Properties predicted by machine learning for known or invented materials (not simulated directly)

tetragonal Y₂SbO₂ (I4/mmm) was studied in ML-HSE06 hybrid DFT, where its predicted E_gap equals 0.00 eV.
Within ML-r2SCAN+rVV10, monoclinic MgY₂Te₄ (C2/c) is found to have an effective mass of holes of 0.56 mₑ.
BaMg3Sb3P5Pt3 (F222) was studied in ML-PBEsol + SOC, where its resistivity ρ at 300 K equals 81 μΩ·cm.
Within ML-r2SCAN with HSE06's shift, a-HfLaOxNy (Hf:La = 68:32, O:N = 56:44) (remark: a learned potential made the glass; this method failed a lab check) is found to have a predicted Tauc-plot optical bandgap of 3.28 eV.
Within ML-r2SCAN meta-GGA, tetragonal Al₁₀In₈Mo₃O₃₆ (I4₁/acd) is found to have a predicted E_gap of 2.48 eV.
Lithium substituting for magnesium in tetragonal magnesium germanium nitride (I-42d) was studied in ML-DD-RSH-CAM (remark: further charges may be stable), where its (0/-) charge transition level above the VBM equals 1.49 eV.
triclinic La₆WO₁₂ (P-1) was studied in ML-r2SCAN meta-GGA (remark: without LO-TO splitting), where its highest-frequency Γ mode without LO–TO splitting equals 752 cm-1.
Within ML-r2SCAN+rVV10, a-Al₀.₆₇Mg₀.₂₆Ge₀.₀₇O₁.₄₀₅ (remark: a learned potential made the glass) is found to have an elastic modulus (E) of 139 GPa.
The (10-3) face of monoclinic Mg₂CdAs₂ (P2₁/c) was studied in ML-r2SCAN+rVV10, where its E_surf equals 0.71 J/m².
Within ML-r2SCAN meta-GGA, orthorhombic Ag₄Bi (Cmm2) is found to have an unscreened plasma frequency of 5.12 eV.
amorphous W87B6Nb7 was studied in ML-r2SCAN meta-GGA (remark: a learned potential made the glass; the modulus is about 15% above a fully relaxed glass's), where its elastic modulus (E) equals 227 GPa.
Within ML-r2SCAN+rVV10, rhombohedral ordered BeTe₀.₂₅Se₀.₇₅ (R3m) (300 K) is found to have a κ_lat without phonon-isotope scattering of 74 W m⁻¹ K⁻¹.
Within ML-r2SCAN meta-GGA, PdTlPb (Fmmm) is found to have a modulus of rigidity of 16.1 GPa.
Within ML-HSE06 + SOC, Si0.96875Ge0.03125/Al0.125Ga0.875As0.5625Sb0.4375 on InP(001) (remark: this method failed a lab check) is found to have a conduction band step from the first layer to the second layer of 0.67 eV.
The (11-20) face of rhombohedral Sr₃BaIrO₆ (R-3c) (from the bulk band edges) was studied in ML-r2SCAN meta-GGA, where its E_vac − E_VBM equals 2.27 eV.
Within ML-r2SCAN+rVV10, tetragonal Na₂ZrIn₅Si₂ (I4/mmm) is found to have a modulus of rigidity of 22.9 GPa.
Within ML-r2SCAN+rVV10, ZrS₃ monolayer/Zn (10-10) is found to have an energy per unit area to separate the interface into unrelaxed slabs of 0.38 J/m².
Within ML-r2SCAN+rVV10, triclinic C₃₆H₃₀As₂Cl₂O₄Pd (P-1) is found to have a CBM effective mass of 10.9 mₑ.
the interface of AlP₀.₆₂₅As₀.₃₇₅ with ZnSe, coherently strained to (110)-oriented Ge₀.₉₃₇₅Sn₀.₀₆₂₅ was studied in ML-HSE06 + SOC (remark: this method failed a lab check), where its conduction band step from the first layer to the second layer equals -0.06 eV.
P vacancy in NaBiP2Se6 (P21) was studied in ML-HSE06 hybrid DFT (remark: further charges may be stable), where its (0/-) charge transition level above the VBM equals 1.35 eV.
Mg on 3C-SiC (110) was studied in ML-r2SCAN with HSE06 band edges (remark: this method failed a lab check), where its n-type barrier height equals 0.67 eV.
Within an ML model of a dielectric-dependent hybrid + SOC, the interface of β-Al₁.₅In₀.₂₅Ga₀.₂₅O₃ with β-Al₀.₇₅In₀.₅Ga₀.₇₅O₃, coherently strained to (001)-oriented β-Al₀.₅In₀.₂₅Ga₁.₂₅O₃ (remark: this method failed a lab check) is found to have a valence band step from the second layer to the first layer of -0.38 eV.
monoclinic SrTi₅Pd₃Pb₃O₁₇ (P2₁) was studied in ML-HSE06 hybrid DFT, where its predicted E_gap equals 2.32 eV.
Within ML-r2SCAN meta-GGA, orthorhombic Rh₅PdIn₆ (Cmmm) is found to have a formation energy from the elements of -0.52 eV per atom.